{"compound": "glassy SiLaON (25.6 at.% Si, 11.5 at.% La, 52.3 at.% O and 10.7 at.% N)", "method": "ML-r²SCAN", "remark": "a learned potential made the glass", "energy of formation per atom [eV per atom]": -2.83}
{"compound": "amorphous Ge29Ga10S61", "method": "ML-r2SCAN+D3", "remark": "a learned potential made the glass", "energy of formation per atom [eV per atom]": -0.37}
{"compound": "glassy As-Te-Sb-S-Si (33 at.% Te, 21 at.% Sb, 8 at.% S and 5 at.% Si, balance As)", "method": "ML-r2SCAN+D3", "remark": "a learned potential made the glass", "energy of formation per atom [eV per atom]": 0.03}
{"compound": "glassy silicon scandium lanthanum oxide (Si0.5Sc0.29La0.21O1.75)", "method": "ML-r²SCAN", "remark": "a learned potential made the glass", "energy of formation per atom [eV per atom]": -3.33}
{"compound": "glassy YSiAlON (13.2 at.% Y, 12.8 at.% Si, 12.8 at.% Al, 54.5 at.% O and 6.7 at.% N)", "method": "ML-r²SCAN", "remark": "a learned potential made the glass", "energy of formation per atom [eV per atom]": -3.08}
{"compound": "glassy Se-S-Ge-Sb (19 at.% S, 10 at.% Ge and 10 at.% Sb, balance Se)", "method": "ML-r2SCAN+D3", "remark": "a learned potential made the glass", "energy of formation per atom [eV per atom]": -0.07}
{"compound": "glassy As-Te-Se (36 at.% Te and 8 at.% Se, balance As)", "method": "ML-r2SCAN+D3", "remark": "a learned potential made the glass", "energy of formation per atom [eV per atom]": 0.11}
{"compound": "amorphous Sc60Al21Ta19 oxide", "method": "ML-r²SCAN", "remark": "a learned potential made the glass", "energy of formation per atom [eV per atom]": -3.32}
{"compound": "glassy SiScON (19.5 at.% Si, 18.8 at.% Sc, 50.6 at.% O and 11.1 at.% N)", "method": "ML-r²SCAN", "remark": "a learned potential made the glass", "energy of formation per atom [eV per atom]": -2.91}
{"compound": "amorphous Ge41Si3Se46S10", "method": "ML-r2SCAN+D3", "remark": "a learned potential made the glass", "energy of formation per atom [eV per atom]": -0.19}
{"compound": "glassy silicon lanthanum magnesium oxide (Si0.53La0.27Mg0.2O1.665)", "method": "ML-r²SCAN", "remark": "a learned potential made the glass", "energy of formation per atom [eV per atom]": -3.18}
{"compound": "glassy SiTiTaON (27 at.% Si, 4.7 at.% Ti, 2 at.% Ta, 61.6 at.% O and 4.6 at.% N)", "method": "ML-r²SCAN", "remark": "a learned potential made the glass", "energy of formation per atom [eV per atom]": -2.78}
{"compound": "glassy Ga-Al-Sc-O (cation ratio Ga:Al:Sc = 65:23:12)", "method": "ML-r²SCAN", "remark": "a learned potential made the glass", "energy of formation per atom [eV per atom]": -2.60}
{"compound": "amorphous As95Al5 oxynitride with 28% N", "method": "ML-r²SCAN", "remark": "a learned potential made the glass", "energy of formation per atom [eV per atom]": -1.41}
{"compound": "amorphous As25Si16Te34Se25", "method": "ML-r2SCAN+D3", "remark": "a learned potential made the glass", "energy of formation per atom [eV per atom]": -0.05}
{"compound": "glassy titanium silicon magnesium oxide (Ti0.63Si0.23Mg0.14O1.86)", "method": "ML-r²SCAN", "remark": "a learned potential made the glass", "energy of formation per atom [eV per atom]": -2.92}
{"compound": "amorphous Al39Ta31Si25Ti5 oxide", "method": "ML-r²SCAN", "remark": "a learned potential made the glass", "energy of formation per atom [eV per atom]": -3.00}
{"compound": "glassy aluminum magnesium tantalum silicon oxide (Al0.36Mg0.3Ta0.21Si0.13O1.625)", "method": "ML-r²SCAN", "remark": "a learned potential made the glass", "energy of formation per atom [eV per atom]": -3.01}
{"compound": "amorphous Al58Si42 oxide", "method": "ML-r²SCAN", "remark": "a learned potential made the glass", "energy of formation per atom [eV per atom]": -3.02}
{"compound": "amorphous Y58La24Si18 oxide", "method": "ML-r²SCAN", "remark": "a learned potential made the glass", "energy of formation per atom [eV per atom]": -3.47}
{"compound": "glassy aluminum magnesium silicon titanium oxide (Al0.55Mg0.31Si0.11Ti0.03O1.415)", "method": "ML-r²SCAN", "remark": "a learned potential made the glass", "energy of formation per atom [eV per atom]": -3.04}
{"compound": "amorphous Sb16As15Si7Se62", "method": "ML-r2SCAN+D3", "remark": "a learned potential made the glass", "energy of formation per atom [eV per atom]": -0.17}
{"compound": "glassy aluminum silicon lanthanum oxide (Al0.64Si0.31La0.05O1.655)", "method": "ML-r²SCAN", "remark": "a learned potential made the glass", "energy of formation per atom [eV per atom]": -3.09}
{"compound": "glassy Se-Te-Ge-As (27 at.% Te, 23 at.% Ge and 8 at.% As, balance Se)", "method": "ML-r2SCAN+D3", "remark": "a learned potential made the glass", "energy of formation per atom [eV per atom]": -0.05}
{"compound": "glassy Si-Ga-Ge (39 at.% Ga and 18 at.% Ge, balance Si)", "method": "ML-r2SCAN+D3", "remark": "a learned potential made the glass", "energy of formation per atom [eV per atom]": -0.40}
{"compound": "glassy magnesium aluminum titanium oxide (Mg0.46Al0.44Ti0.1O1.32)", "method": "ML-r²SCAN", "remark": "a learned potential made the glass", "energy of formation per atom [eV per atom]": -3.01}
{"compound": "glassy Se-As-Si (25 at.% As and 10 at.% Si, balance Se)", "method": "ML-r2SCAN+D3", "remark": "a learned potential made the glass", "energy of formation per atom [eV per atom]": -0.13}
{"compound": "glassy silicon lanthanum oxide (Si0.62La0.38O1.81)", "method": "ML-r²SCAN", "remark": "a learned potential made the glass", "energy of formation per atom [eV per atom]": -3.25}
{"compound": "glassy Se-Ge-Sb-Ga (31 at.% Ge, 14 at.% Sb and 13 at.% Ga, balance Se)", "method": "ML-r2SCAN+D3", "remark": "a learned potential made the glass", "energy of formation per atom [eV per atom]": -0.18}
{"compound": "glassy SiTaTiON (29.8 at.% Si, 4.4 at.% Ta, 2.2 at.% Ti, 41.4 at.% O and 22.3 at.% N)", "method": "ML-r²SCAN", "remark": "a learned potential made the glass", "energy of formation per atom [eV per atom]": -2.17}
{"compound": "glassy Te-Al-Ge-Se-Ga (31 at.% Al, 16 at.% Ge, 14 at.% Se and 7 at.% Ga, balance Te)", "method": "ML-r2SCAN+D3", "remark": "a learned potential made the glass", "energy of formation per atom [eV per atom]": -0.41}
{"compound": "glassy SiTaAlON (23.6 at.% Si, 10.2 at.% Ta, 1.4 at.% Al, 44.7 at.% O and 20.1 at.% N)", "method": "ML-r²SCAN", "remark": "a learned potential made the glass", "energy of formation per atom [eV per atom]": -2.24}